Machine-learning estimates, not calculations

- monoclinic ZrO2 in P21/c, Sr on Zr's site next to interstitial vanadium (V, which isn't a vacancy): ML-HSE06 (remark: shallow levels aren't counted) transition level (3+/1+) below E_c 4.57 eV